formula, space group, theory, ρλ product along the best axis [×10⁻¹⁶ Ω m²]
Ni3IrAu4, "I4/mmm, #139", ML-r2SCAN, 10.7
CaAg14Zr, P4/mmm, ML-r2SCAN, 15.4
Hf4CoGe, "P4/mcc, #124", ML-r2SCAN, 13.3
Ba8Pd3As, "R-3m, #166", ML-r2SCAN+rVV10, 47.9
PtGa2C2, I4/mmm, ML-r2SCAN, 12.1
LaMgCu2, "R-3m, #166", ML-r2SCAN, 10.8
ZnCo2Ni2Ir5, "P3m1, #156", ML-r2SCAN, 5.72
Mo4NiAl5, P4/mmm, ML-r2SCAN, 9.6
Ca3AgIn3, "C2/m, #12", ML-r2SCAN, 13.0
La14V3Cr3Cu6Ni18, "C2/m, #12", ML-r2SCAN, 27.1
La3Mg5In21Ga6Ag, "Immm, #71", ML-r2SCAN, 16.9
Ca2Cu2Si, "I4/mmm, #139", ML-r2SCAN, 16.2
TaPdZn4, C2/m, ML-r2SCAN, 10.9
Bi6InSe3S2, "C2/c, #15", ML-r2SCAN, 33.5
SrCu2GeSi, I-42m, ML-r2SCAN, 10.7
Zn3SnAs4, Pmn21, ML-r2SCAN, 19.5